Calculated results with some random noise added

With approximate hybrid DFT (HSE06), we obtain for a defect pair of substitutional Al on the Hf site and interstitial Cu in monoclinic HfO2 (P21/c) a pair binding energy (Al_Hf^× + Cu_i^••• -> (Al_Hf-Cu_i)^•••, positive = bound) of 1.08 eV.
Calculations on a defect pair of substitutional Si on the Al site and an Al vacancy in alpha-Al2O3 with approximate hybrid DFT (HSE06) (remark: Si_Al–v_Al(-4) may not be converged; Si_Al–v_Al can rearrange into a lower defect; v_Al can rearrange into a lower defect) yield a pair binding energy (Si_Al′ + V_Al′′′ -> (Si_Al-V_Al)′′′′, positive = bound) of -0.77 eV.
Calculations on a defect pair of substitutional C on the O site and substitutional Y on the Hf site in ordered Hf0.5Zr0.5O2 (Pc) (ordered alloy phase) with approximate hybrid DFT (HSE06) yield a pair binding energy (C_O^•• + Y_Hf′ -> (C_O-Y_Hf)^•, positive = bound) of 0.39 eV.
With approximate hybrid DFT (HSE06), we obtain for Zr on Si's site next to interstitial Cu in α-quartz SiO2 (P3221) a pair binding energy (Fermi energy at the valence band edge, positive = bound) of 0.26 eV.
With approximate hybrid DFT (HSE06), we obtain for a defect pair of substitutional As on the Si site and a C vacancy in 4H-SiC a pair binding energy (Fermi energy at the valence band edge, positive = bound) of -0.51 eV.
Calculations on a defect pair of substitutional C on the O site and substitutional N on the O site in monoclinic ZrO2 with approximate hybrid DFT (HSE06) (remark: C_O–N_O(+7) may not be converged; C_O(+6) may not be converged; a level of C_O–N_O may be missing) yield a pair binding energy (C_O^•••••• + N_O^• -> (C_O-N_O)^•••••••, positive = bound) of 0.23 eV.
With approximate hybrid DFT (HSE06), we obtain for a defect pair of substitutional B on the Ga site and substitutional Li on the Ga site in alpha-GaN (remark: the host may rearrange around B_Ga–Li_Ga(+2)) a pair binding energy (B_Ga^• + Li_Ga^• -> (B_Ga-Li_Ga)^••, positive = bound) of 1.15 eV.
With approximate hybrid DFT (HSE06), we obtain for a defect pair of a Pt substitutional and a Sb substitutional in c-Si a pair binding energy (neutral pair from neutral constituents, positive = bound) of 0.61 eV.
With approximate hybrid DFT (HSE06), we obtain for a defect pair of substitutional Ti on the Ga site and interstitial O in monoclinic Ga2O3 a pair binding energy (Fermi energy at mid-gap, positive = bound) of 0.52 eV.